Machine-learning estimates, not calculations

1. β-Ga2O3, pair made of a Ba dopant on a Ga site and a Mo dopant on a Ga site (BaGa–MoGa): surrogate DFT-HSE06 binding energy (positive if they attract) (Ba_Ga(-1) + Mo_Ga(+3) → Ba_Ga–Mo_Ga(+2)) 1.29 eV
2. wurtzite GaN, pair made of a Sr dopant on a Ga site and H in an interstitial position (Sr_Ga–H_i): ML-DFT-HSE06 binding energy (positive if they attract) (Fermi level at the valence band's top) 0.79 eV
3. 3C-SiC [F-43m], interstitial Na next to interstitial vanadium (V, which isn't a vacancy): ML-predicted DFT-HSE06 binding energy (positive if they attract) (Na_i(+1) + vanadium_i(0) + e⁻ → Na_i–vanadium_i(0)) 0.62 eV
4. α-quartz SiO2 [P3221], interstitial Be next to interstitial Cu: estimated DFT-HSE06 binding energy (positive if they attract) (Fermi level at mid-gap) 0.03 eV
5. BN [F-43m], Mn on B's site next to interstitial F: estimated DFT-HSE06 binding energy (positive if they attract) (between neutral defects) 2.67 eV
6. wurtzite AlN [P63mc], pair made of an As dopant on a N site and a Mg dopant on an Al site (AsN–MgAl): ML-DFT-HSE06 binding energy (positive if they attract) (As_N(+2) + Mg_Al(0) → As_N–Mg_Al(+2)) 2.02 eV
7. α-Al2O3 [R-3c], In on Al's site next to interstitial Cu: ML-estimated DFT-HSE06 binding energy (positive if they attract) (In_Al(0) + Cu_i(+3) → In_Al–Cu_i(+3)) 0.09 eV
8. C-type Y2O3, pair made of a Ga dopant on an Y site and Co in an interstitial position (Ga_Y–Co_i): surrogate DFT-HSE06 binding energy (positive if they attract) (Ga_Y(0) + Co_i(+2) → Ga_Y–Co_i(+2)) 0.72 eV
9. diamond cubic Si [Fd-3m], Be on Si's site next to S on Si's site: ML-DFT-HSE06 binding energy (positive if they attract) (Be_Si(-2) + S_Si(+2) → Be_Si–S_Si(0)) 2.2 eV
10. C [Fd-3m], pair made of Co in an interstitial position and Cu in an interstitial position (Co_i–Cu_i): surrogate DFT-HSE06 binding energy (positive if they attract) (Co_i(+1) + Cu_i(0) → Co_i–Cu_i(+1)) 1 eV
11. monoclinic HfO2 [P21/c], interstitial Fe next to interstitial K: ML-predicted DFT-HSE06 binding energy (positive if they attract) (Fe_i(+1) + K_i(+1) → Fe_i–K_i(+2)) -0.12 eV
12. zinc-blende GaAs, pair made of a Cl dopant on an As site and a Zn dopant on a Ga site (ClAs–ZnGa): surrogate DFT-HSE06 binding energy (positive if they attract) (Cl_As(+2) + Zn_Ga(-1) → Cl_As–Zn_Ga(+1)) 1.01 eV
13. CuAu-I ordered InGaAs2, pair made of a Be dopant on a Ga site and a Ti dopant on a Ga site (BeGa–TiGa), an ordered alloy: ML-estimated DFT-HSE06 binding energy (positive if they attract) (between neutral defects) 0.88 eV
14. cubic GaP, pair made of a Be dopant on a Ga site and F in an interstitial position (Be_Ga–F_i): ML-DFT-HSE06 binding energy (positive if they attract) (Be_Ga(-1) + F_i(-1) → Be_Ga–F_i(-2)) -0.34 eV
15. c-In2O3, pair made of a Cl dopant on an O site and a Li dopant on an In site (ClO–LiIn): ML-DFT-HSE06 binding energy (positive if they attract) (Cl_O(+1) + Li_In(+1) → Cl_O–Li_In(+2)) 0.73 eV